ML-r2SCAN+rVV10 with HSE06 band edges gives ML MoSe2 supported on W(110) (remark: this method failed a lab check) an n-type barrier height of 0.80 eV.

ML-r2SCAN+rVV10 with HSE06 band edges gives the Tc(0001)/BaHBr(001) interface (remark: this method failed a lab check) an n-type barrier height of 1.47 eV.

ML-r2SCAN+rVV10 with HSE06 band edges predicts that the Al(111)/LaAsTe(001) interface (remark: this method failed a lab check) has an n-type barrier height of 0.05 eV.

ML-r2SCAN with HSE06 band edges predicts that S vacancy in Mg4Se3S (R3m) (in the growth that favours it most) (remark: further charges may be stable) has a defect formation energy E^f for a mid-gap Fermi level of 1.09 eV.